Calculated results with some random noise added

1. Y2O3, -4 state of the Be_Y–V_Y complex, bixbyite: approximate HSE06 (remark: The guest and the vacancy have formal charges of one sign, so they may repel, and be kept together only by the definition) migration barrier (in all three dimensions) 2.1 eV
2. rhombohedral YOF, P(i) in charge state -1: approximate HSE06 hopping barrier for long-range diffusion (in all three dimensions) 0.85 eV
3. Ni in Fm-3m, Ni-site Ag with an adjacent Ni vacancy, fcc: approximate r2SCAN diffusion barrier (in all three dimensions) 0.82 eV
4. HfZrO4 in Pc, interstitial Co diffusion, ordered ferroelectric, charge +3: approximate r2SCAN (remark: At the highest saddle the closed shell isn't the lowest electronic state; If the spin changes on the way, to 2 unpaired electrons, the barrier in r2SCAN in the smaller cell could be as low as 3.18 eV; If the spin changes on the way, to 4 unpaired electrons, the barrier in r2SCAN could be as low as 2.86 eV; If the spin changes on the way, to 4 unpaired electrons, the barrier in HSE06 could be as low as 2.88 eV) hopping barrier for long-range diffusion (along [1 0 0]) 3.38 eV
5. TiN, Ti-site Re with an adjacent Ti vacancy, rock-salt: approximate r2SCAN migration energy (in all three dimensions) 4.34 eV
6. CaF2 in Fm-3m, Zn on interstitial sites carrying total charge +2, fluorite-type: approximate r2SCAN migration energy (in all three dimensions) 2.3 eV
7. InGaAs2 in P-4m2, Ta atom at an interstitial site, q = +2, ordered zinc-blende, unpaired electrons: 1: approximate r2SCAN (remark: The search reached its limit of time before it had tried every likely hop, so a lower path is likelier than usual) energy barrier for diffusion (excluding formation) (within the (0 0 1) plane) 1.22 eV
8. ZnS in F-43m, F migration by the interstitial mechanism, zinc-blende, charge -1: approximate HSE06 migration barrier (in all three dimensions) 1.48 eV
9. W in Im-3m, N_i, bcc: approximate r2SCAN activation energy for migration (in all three dimensions) 0.77 eV
10. BeO in P63mc, F migration by the vacancy mechanism, wurtzite, on O's site, paired with a vacancy of O, charge +3: approximate r2SCAN (remark: The guest and the vacancy have formal charges of one sign, so they may repel, and be kept together only by the definition) migration barrier (within the (0 0 1) plane) 2.5 eV
11. GeO2 in P42/mnm, vacancy-mediated W diffusion, rutile, on Ge's site, paired with a vacancy of Ge, charge -2: approximate r2SCAN rate-limiting migration barrier (along [0 0 1]) 4.38 eV
12. TiC, W substituting Ti and migrating via a Ti vacancy, rock-salt: approximate r2SCAN (remark: The C atoms round a vacancy of Ti can bond to each other in many ways, of which a search meets only some) migration energy (in all three dimensions) 6.7 eV